Rough figures, taken from calculations and perturbed at random.

For ZrN on Ga2AsSb(001) (remark: this method failed a lab check: a barrier's change between two contacts on one III–V crystal; this method failed a lab check: a barrier's change between two nitrides or other such compounds on Si or Ge), we find the approximate r²SCAN with HSE06 band edges Schottky barrier Φn to be 0.2 eV.
For a Pb gate on a-SiO2 (remark: a learned potential made the glass), the unrelaxed work of separation at the approximate r2SCAN level of theory is 0.0 J/m².
The approximate r2SCAN result for the unrelaxed work of separation of a crystalline Ti3NbN4 gate on a-HfSiO4, with 4.5 O/nm² at the interface (remark: a learned potential made the glass) is about 3.25 J/m².
In the approximate r2SCAN description of the Mn–vacancy pair moving on the Mo sublattice in Mo, the formation energy ΔEf per vacancy is about 3.06 eV.
The predicted transition level ε(-/0) measured down from the CBM for a complex of a N atom occupying a Te lattice site and a vacancy on the Zn sublattice in TeZn (remark: N_Te–v_Zn can rearrange into a lower defect), using approximate HSE06, is 2.12 eV.
